Calculated results with some random noise added

Crystal & System & Theory & Remark & Fixed-charge binding energy for Si_Hf(-2) + W_Hf(-1) → Si_Hf–W_Hf(-3) [eV] \\
\hline
monoclinic HfO2 & Si on Hf's site next to W on Hf's site & approximate HSE06 & some electrons of Si_Hf–W_Hf(-3) may be the host's own; some electrons of Si_Hf(-2) may be the host's own & -0.45 \\